Q: What does ML-hybrid DFT (HSE06) give for the (100) surface of SiB6As (space group P-1) (from the bulk band edges)?
A: The ionization energy is 6.2 eV.

Task: estimate the ML-DFT (r2SCAN) result for a (011)-oriented Cd3In2Mg3S12Sb10Se12 surface (space group P-1) (from the bulk band edges).
Answer: ionization energy 5.8 eV

Q: What does ML-DFT (r2SCAN) give for the (100) surface of LiCd2AlSiP4 (space group C2) (from the bulk band edges)?
A: The ionization energy is 5.3 eV.

Task: estimate the ML-DFT (r2SCAN) result for a (100)-oriented O9Tl2W2 surface (space group P-1) (from the bulk band edges).
Answer: ionization energy 7.7 eV

Q: What does ML-DFT (r2SCAN) give for a (100)-oriented Al2Ca4O15Sr8 surface (space group P-1) (from the bulk band edges)?
A: The ionization energy is 4.1 eV.

Task: estimate the ML-hybrid DFT (HSE06) result for a (001)-oriented CuLaOTe surface (space group P4/nmm) (from the bulk band edges).
Answer: ionization energy 5.3 eV

Q: What does ML-hybrid DFT (HSE06) give for the (100) surface of Tl4NpO5 (space group I4/m) (from the bulk band edges)?
A: The ionization energy is 5.0 eV.

Task: estimate the ML-hybrid DFT (HSE06) result for a (10-11)-oriented Cl3DyO12 surface (space group R3m) (from the bulk band edges) (remark: 4f levels left out).
Answer: ionization energy 10.1 eV